fcc Al(100)/trigonal HfS2(0001)
functional: ML-r²SCAN+rVV10 with HSE06 band edges
remark: this method failed a lab check
electron injection barrier: 0.2 eV

Mg3Sn2GeO6 in I4_1/amd
functional: ML-r²SCAN+U
modulus of rigidity (G): 44 GPa

Cd2SnSiP4 in I-4, antimony incorporated on the tin sublattice (Sb_Sn)
functional: ML-r²SCAN with HSE06 band edges
remark: further charges may be stable
(+/0) defect level above the top of the valence band: 1.5 eV

ZnSnSiO5 in C2/c
functional: ML-r²SCAN and r²SCAN+rVV10
static dielectric constant: 11

a-Sb0.8Ta0.2O2.5 on a MoSe2 monolayer substrate
functional: ML-r²SCAN with hybrid band edges
remark: a learned potential made the glass; this method failed a lab check
conduction-edge offset (barrier for electrons): -0.9 eV

CoSnF7 in R-3
functional: ML-HSE06 hybrid DFT
estimated energy band gap: 4.1 eV

Rb3KRe2N6 in Cmc21
functional: ML-r2SCAN meta-GGA
r2SCAN electronic dielectric constant: 4.2

Mg15In4Ga in P4/mmm
functional: ML-r²SCAN, quasi-harmonic to first order
average linear CTE at room temperature (r2SCAN): 20 ×10⁻⁶ K⁻¹